Neural-network predictions for materials that may not exist (not simulated directly).

We ran ML-DFT-r2SCAN on CoYC2 (P41) and found that its plasma energy ħω_p is 0.56 eV.